Estimates for ideal, clean interfaces

## D019 Ti3Al(10-10)/chalcopyrite CuAlTe2(001) junction
ML-r2SCAN+rVV10 results
remark: this method failed a lab check: work of separation
interface separation energy: 2.06 J m⁻²

## Pnma PtGe(001) on I4/mmm TiAl3(001)
ML-r2SCAN+rVV10 results
interface separation energy: 2.85 J m⁻²